Rough figures, taken from calculations and perturbed at random

zircon-type HfSiO4, Y in place of one Hf atom beside a F atom occupying an O site by approximate HSE06 → binding energy (Fermi level at the valence band's top) 0.15 eV